Rb3GaBi2(110) slab [P2_1/c, no. 14] by ML-r²SCAN+rVV10 -> IP 2.63 eV
Mn3V2In3Pb2O14 [C2/m], (112) surface by ML-r²SCAN -> IP 4.83 eV
K3Y2Cd4As3Se4(10-12) slab [P-3m1, no. 164] by ML-r²SCAN -> IP 4.01 eV
strontium nitride iodide(2-1-16) slab [R3, no. 146] by ML-r²SCAN+rVV10 -> IP 3.32 eV
RuSr2O4(001) slab [C2/m, no. 12] by ML-r²SCAN+U -> IP 3.11 eV
Au2B2Se3S [C2], (010) surface by ML-r²SCAN -> IP 5.47 eV
LiMg2Cl5(100) slab [Imm2, no. 44] by ML-r²SCAN+rVV10 -> IP 7.80 eV
Al2Zn4H10C6O13(12-30) slab [P3, no. 143] by ML-r²SCAN+rVV10 -> IP 6.34 eV
Cs2LaIO6(10-1) slab [P2_1/m, no. 11] by ML-r²SCAN+rVV10 -> IP 4.27 eV
Si4Se3S6(10-11) slab [P6mm, no. 183] by ML-r²SCAN+rVV10 -> IP 5.85 eV
Ba5Bi2S2 [Cmc21], (130) surface by ML-r²SCAN+rVV10 -> IP 3.02 eV
AuInSnTe4 [I-4], (100) surface by ML-r²SCAN+rVV10 -> IP 5.18 eV